Output of a DFT surrogate for known or invented materials:

When a-Al0.7B0.3N on top of InGaAs2 is calculated with ML-r2SCAN with hybrid band edges (remark: a learned potential made the glass; this method failed a lab check), the electron barrier is 2.3 eV.